Within ML-r2SCAN meta-GGA, trigonal CaAc2Hf4F24 (P3, trigonal) is found to have a phonon free energy Fph(200 K) of 32 meV/atom.
Within ML-r2SCAN+rVV10, orthorhombic CsGdPtS3 (Cmcm, orthorhombic) (at T = 300 K) is found to have a median mean free path of heat-carrying phonons of 17 nm.